Estimated by a model fitted to DFT

Crystal	Symmetry	System	Theory	Result
wurtzite GaN	-	Y_Ga-C_i complex	estimated HSE06	neutral-state association energy 0.39 eV
wurtzite AlN	-	Nb_Al substitutional defect and one Fe atom in an interstitial position side by side	ML-predicted HSE06	fixed-charge binding energy for Nb_Al(+2) + Fe_i(+1) → Nb_Al–Fe_i(+3) -0.99 eV
monoclinic HfO2	-	interstitial Cu next to interstitial Li	surrogate HSE06	E_B (neutral) 1.39 eV
bixbyite In2O3	-	Ba_In-F_O complex	estimated HSE06	binding energy (positive if they attract) (Fermi level at the conduction band's bottom) 0.83 eV
4H-SiC	-	F_C-Cr_i complex	surrogate HSE06	complex binding energy for total charge +3 0.3 eV
alpha-Al2O3	R-3c	C_i-Li_i pair	ML-estimated HSE06	complex binding energy for total charge +3 -0.3 eV
beta-Ga2O3	-	Sb on Ga's site next to interstitial H	ML-HSE06	pair binding energy for a Fermi level at the conduction band's bottom 0.3 eV
germanium	-	Al_Ge-N_i pair	surrogate HSE06	binding energy of the complex formed via Al_Ge(-1) + N_i(0) → Al_Ge–N_i(-1) 0.61 eV